compound	space group	method	predicted band gap [eV]
Ti8AlZn3CN3	P-3m1	ML-DFT (r2SCAN)	0.00
Ba15Am6Hf4O35	P-1	ML-DFT (r2SCAN)	0.26